Estimated by a model fitted to DFT

Within estimated r²SCAN+rVV10, Fm-3m Ni(100) on P4/mbm Nb3B2(111) is found to have a work of separation (WoS) of 4.71 J/m².
a hexagonal MgB2(10-11)/cubic TmAu(111) stack was studied in estimated r²SCAN+rVV10, where its work of separation (WoS) equals 2.4 J/m².
Within estimated r²SCAN+rVV10, a monoclinic Ir4Si5(001)/monoclinic Pt6Si5(001) stack is found to have a work of separation (WoS) of 3.48 J/m².
Within estimated r²SCAN+rVV10, Fm-3m Ac(111) on Fm-3m Pt(100) is found to have a work of separation (WoS) of 4.55 J/m².
I4/mmm ZrH2(101) on Pm-3m SrMg(110) was studied in estimated r²SCAN+rVV10, where its work of separation (WoS) equals 1.4 J/m².
Within estimated r²SCAN+rVV10, I-4 Ni3P(110) on F-43m CdSe(100) (remark: this method failed a lab check: work of separation) is found to have a work of separation (WoS) of 1.01 J/m².
P41212 SiO2(001) on R-3m NaHF2(01-12) was studied in estimated r²SCAN+rVV10, where its work of separation (WoS) equals 1.48 J/m².
an orthorhombic Ca2Ge(100)/trigonal CaMg2As2(0001) stack was studied in estimated r²SCAN+rVV10, where its work of separation (WoS) equals 0.89 J/m².
Within estimated r²SCAN+rVV10, a tetragonal Hf3Si2(100)/orthorhombic Si2CN4(100) stack (remark: this method failed a lab check: work of separation) is found to have a work of separation (WoS) of 2.64 J/m².
Within estimated r²SCAN+rVV10, a cubic LaMg2(100)/hexagonal Na3Sb(0001) stack (remark: this method failed a lab check: work of separation) is found to have a work of separation (WoS) of 0.87 J/m².
a cubic TbHg(111)/rhombohedral SmSI(0001) stack was studied in estimated r²SCAN+rVV10 (remark: this method failed a lab check: work of separation), where its work of separation (WoS) equals 0.98 J/m².
Within estimated r²SCAN+rVV10, a cubic ScPt3(111)/cubic SrTl(111) stack is found to have a work of separation (WoS) of 2.73 J/m².
a cubic V3Sb(110)/TaN(10-10) [P-62m] stack was studied in estimated r²SCAN+rVV10, where its work of separation (WoS) equals 5.61 J/m².
a face-centered cubic Pd(111)/MgCu2-type YNi2(111) stack was studied in estimated r²SCAN+rVV10, where its work of separation (WoS) equals 4.06 J/m².
a cubic V3Si(100)/hexagonal AuSn(10-11) stack was studied in estimated r²SCAN+rVV10, where its work of separation (WoS) equals 2.89 J/m².
a cubic ZrIr3(100)/cubic HfRu(111) stack was studied in estimated r²SCAN+rVV10, where its work of separation (WoS) equals 5 J/m².
Within estimated r²SCAN+rVV10, a chalcopyrite-type CuPN2(110)/orthorhombic Sr2SnS4(010) stack is found to have a work of separation (WoS) of 0.72 J/m².
a tetragonal Pd4S(100)/orthorhombic FeP2(001) stack was studied in estimated r²SCAN+rVV10 (remark: this method failed a lab check: work of separation), where its work of separation (WoS) equals 3.83 J/m².
an orthorhombic Sb2S3(100)/rhombohedral BiAlO3(11-20) stack was studied in estimated r²SCAN+rVV10, where its work of separation (WoS) equals 0.59 J/m².
Fd-3m LaNi2(100) on Fd-3m Si(100) was studied in estimated r²SCAN+rVV10 (remark: this method failed a lab check: work of separation), where its work of separation (WoS) equals 3.08 J/m².
Within estimated r²SCAN+rVV10, a CsCl-type TiRe(111)/tetragonal CaMoO4(112) stack (remark: this method failed a lab check: work of separation) is found to have a work of separation (WoS) of 1.96 J/m².
a tetragonal NbP(001)/cubic Laves phase NdMg2(100) stack was studied in estimated r²SCAN+rVV10, where its work of separation (WoS) equals 2.9 J/m².
a cubic Laves phase NdMg2(100)/B1 MgO(100) stack was studied in estimated r²SCAN+rVV10 (remark: this method failed a lab check: work of separation), where its work of separation (WoS) equals 0.9 J/m².
Within estimated r²SCAN+rVV10, Ni(111) on TiB(210) (FeB structure) (remark: this method has passed no lab check, and failed one on pairs that react) is found to have an interfacial cleavage energy of 4.77 J/m².